Values estimated by a neural network for possibly hypothetical materials.

crystal  symmetry  method  me* along c [m_e]
Sr3Ca3Tc2H14  P2  ML-r2SCAN  1.46